Estimated by a model fitted to DFT

{"formula": "Pt3Sn(111) on HfN(110) (rock salt structure)", "xc": "ML-r2SCAN+rVV10", "remark": "this method has passed no lab check, and failed one on pairs that react", "work of separation [J/m²]": 3.9}
{"formula": "ZnTiO3(0001) with an Y5Si3(0001) overlayer", "xc": "ML-r2SCAN+rVV10", "remark": "this method failed a lab check: work of separation", "work of separation [J/m²]": 2.51}